# Predictions of a model fitted to DFT for possibly hypothetical materials

ML-DFT-r2SCAN run on Mn2ZnGe [R3m] finished: Debye sound velocity v_D = 2.93 km/s
ML-r2SCAN+rVV10 run on Sb2CS2 [P-3m1] finished: Debye sound velocity v_D = 2.28 km/s
ML-DFT-r2SCAN run on HfMnPt4 [F-43m] finished: Debye sound velocity v_D = 2.54 km/s
ML-DFT-r2SCAN run on Nb4CoGe [P4/mcc] finished: Debye sound velocity v_D = 3.94 km/s
ML-r2SCAN+rVV10 run on Sm6Si2SnSe3 [C2/m] finished: Debye sound velocity v_D = 2.80 km/s
ML-DFT-r2SCAN run on In2ScAu2 [P4/mbm] finished: Debye sound velocity v_D = 1.88 km/s
ML-r2SCAN+rVV10 run on Ba3Rh2Bi4 [C2/m] finished: Debye sound velocity v_D = 1.63 km/s
ML-r2SCAN+U run on MgMo4O8F4 [P1] finished: Debye sound velocity v_D = 3.60 km/s
ML-DFT-r2SCAN run on Ba2AuZn5 [Cmcm] finished: Debye sound velocity v_D = 1.56 km/s
ML-DFT-r2SCAN run on Sc3CuGa2 [P4/mmm] finished: Debye sound velocity v_D = 3.31 km/s
ML-DFT-r2SCAN run on Ti2Fe5Si4C [P4/mmm] finished: Debye sound velocity v_D = 4.95 km/s
ML-DFT-r2SCAN run on Y4NbN5 [I4] finished: Debye sound velocity v_D = 5.01 km/s
ML-DFT-r2SCAN run on LaNiAl5 [P4/mmm] finished: Debye sound velocity v_D = 4.29 km/s
ML-r2SCAN+U run on SrPb(BO3)2 [P-1] finished: Debye sound velocity v_D = 3.04 km/s
ML-r2SCAN+U run on MnSeO4 [Cmcm] finished: Debye sound velocity v_D = 3.14 km/s
ML-DFT-r2SCAN run on AuSnTe [Pca21] finished: Debye sound velocity v_D = 1.81 km/s
ML-DFT-r2SCAN run on Sc4CTe2Sn [P63/mmc] finished: Debye sound velocity v_D = 3.40 km/s
ML-r2SCAN+U run on Ba3MnTa2O9 [P-1] finished: Debye sound velocity v_D = 3.36 km/s
ML-DFT-r2SCAN run on Sc2ZrGe3 [P4/mmm] finished: Debye sound velocity v_D = 3.11 km/s
ML-DFT-r2SCAN run on Sr3CaMg7In8 [R3m] finished: Debye sound velocity v_D = 2.59 km/s
ML-DFT-r2SCAN run on Er3Pt8Sn4 [Fm-3m] finished: Debye sound velocity v_D = 1.93 km/s
ML-DFT-r2SCAN run on CsRb2Ga9 [I-4m2] finished: Debye sound velocity v_D = 2.58 km/s
ML-DFT-r2SCAN run on SrLi2Er6Al4 [I4/mmm] finished: Debye sound velocity v_D = 2.56 km/s
ML-r2SCAN+rVV10 run on V2I [P4/nmm] finished: Debye sound velocity v_D = 2.11 km/s
ML-DFT-r2SCAN run on ZrSPtZn [I-4m2] finished: Debye sound velocity v_D = 2.15 km/s
ML-r2SCAN+U run on Te2As4O15 [P21] finished: Debye sound velocity v_D = 2.73 km/s
ML-DFT-r2SCAN run on Nb6WV5 [Cm] finished: Debye sound velocity v_D = 2.54 km/s
ML-DFT-r2SCAN run on Ti2Ta3Ru [P63/mmc] finished: Debye sound velocity v_D = 2.90 km/s
ML-DFT-r2SCAN run on NbNiRhPt [Pmmm] finished: Debye sound velocity v_D = 3.42 km/s
ML-r2SCAN+U run on Ba3Zr2MoO9 [C2/m] finished: Debye sound velocity v_D = 4.29 km/s
ML-DFT-r2SCAN run on Na4Li5(AlO3)3 [C2/c] finished: Debye sound velocity v_D = 4.68 km/s
ML-DFT-r2SCAN run on Ti4W8Au3 [I4mm] finished: Debye sound velocity v_D = 2.77 km/s